Estimates for ideal, clean interfaces

formula & theory & remark & interfacial work of separation [J m-2] \\
\hline
Cmcm HfSi$_{2}$(010)/Fm$\bar{3}$m Xe(111) stack & ML-estimated r2SCAN+rVV10 & this method failed a lab check: work of separation & 0.19 \\
I4/mmm Ca4Bi2O(001) on P41212 SiO2(001) & ML-estimated r2SCAN+rVV10 & - & 2.01 \\